Calculated results with some random noise added

We ran approximate HSE06 on a vacancy on the Se sublattice adjacent to a single Re atom replacing W in 2H-WSe2 (remark: the donor level of Re_W is probably too deep) and found that its binding energy (positive if they attract) (Fermi level at the conduction band's bottom) is 1.15 eV.
We ran approximate HSE06 on barium substituting for hafnium next to tungsten at a hafnium site in monoclinic HfO2 (remark: the host may rearrange around Ba_Hf(0)) and found that its binding energy for all-neutral constituents is 4.43 eV.
When He_i [0] in zinc-blende AlAs is calculated with approximate HSE06, the rate-limiting migration barrier (in all three dimensions) is 0.64 eV.
When Au migration by the interstitial mechanism in SiGe in F-43m (ordered zinc-blende, charge -1) is calculated with approximate r2SCAN, the migration enthalpy (in all three dimensions) is 0.83 eV.